Rough figures, taken from calculations and perturbed at random

[approximate HSE06] polar orthorhombic HfO2 (Pca21), H_i defect immediately neighbouring one C atom in place of a host O atom: ε(+3/+1) referenced to the valence band edge = 2.76 eV
[approximate HSE06] θ-Al2O3, Mg at a site normally held by Al and Hf on the Al sublattice side by side: ε(-1/-2) referenced to the valence band edge = 6.38 eV